Task: estimate the ML-r2SCAN result for La2S3 [P21/m, #11] (at 300 kelvin).
Answer: κ_lat without phonon-isotope scattering 2.0 W/m-K

Q: What does ML-r²SCAN+rVV10 give for the Ru(0001)/1L-SnS2 junction?
A: The unrelaxed interfacial cleavage energy is 6.3 J/m^2.

Q: What does ML-r2SCAN give for BaNi2Al2 [P4/nmm, #129]?
A: The bare plasma frequency ωpl is 4.1 eV.

Q: What does an ML model of the study of adsorption in HSE06 (starting from r²SCAN's structures) give for Os2Ni(010) [Cmcm, #63]?
A: The H adsorption energy (HSE06) is -0.7 eV.

Q: What does ML-r²SCAN+rVV10 with HSE06 band edges give for orthorhombic Sc2Se3(001) contacted by hexagonal VP(10-10) (remark: this method failed a lab check)?
A: The φBn is 0.4 eV.

Task: estimate the ML-r²SCAN+rVV10 result for Zr56O44 glass (2.450 g/cc) (remark: a learned potential made the glass).
Answer: modulus of elasticity in tension 147 GPa

Q: What does ML-r²SCAN+rVV10 give for a Cu3Au-type NbIr3(100)/FeB-type TiB(001) stack (remark: this method failed a lab check)?
A: The work of separation W_sep is 5.7 J/m^2.

Task: estimate the ML-r2SCAN result for NbCuGa [I4/mmm, #139].
Answer: elastic shear modulus 78 GPa